These calculated values have been blurred a little, so none is exact

hafnon (HfSiO$_4$), pair made of a N dopant on an O site and a La dopant on a Hf site | approximate HSE (remark: La_Hf–N_O(+1) has rearranged away from the named sites; the host may rearrange around La_Hf–N_O(+1); the host may rearrange around La_Hf–N_O(+3)) | (3+/1+) defect level above the top of the valence band 1.36 eV
α-Al$_2$O$_3$, pair made of an Al-site vacancy and a Ga dopant on an Al site | approximate HSE (remark: Ga_Al–v_Al(+3) can rearrange into a lower defect; Ga_Al–v_Al(+2) can rearrange into a lower defect; Ga_Al–v_Al can rearrange into a lower defect) | (3+/2+) defect level above the top of the valence band 0.32 eV
beta-Ga$_2$O$_3$ [C2/m], pair made of an O self-interstitial and a Hf dopant on a Ga site | approximate HSE | (1+/1-) defect level above the top of the valence band 2.24 eV
3C-SiC [F-43m], P on Si's site next to a vacancy of C | approximate HSE | (2+/1+) defect level above the top of the valence band 1.22 eV
GaN, pair made of a F dopant on a N site and a C dopant on a N site | approximate HSE | (2+/1+) defect level above the top of the valence band 0.39 eV
baddeleyite-type HfO$_2$, pair made of an O-site vacancy and a N dopant on an O site | approximate HSE | (1+/0) defect level above the top of the valence band 4.06 eV
monoclinic ordered Hf$_{0.5}$Zr$_{0.5}$O$_2$ [Pc], pair made of a Sc dopant on a Hf site and an Al dopant on a Hf site, ordered alloy | approximate HSE (remark: the host may rearrange around Al_Hf–Sc_Hf(+1); the host may rearrange around Al_Hf–Sc_Hf(0)) | (1+/0) defect level above the top of the valence band 0.88 eV
C [Fd-3m], B on C's site next to B on C's site | approximate HSE | (0/1-) defect level above the top of the valence band 1.19 eV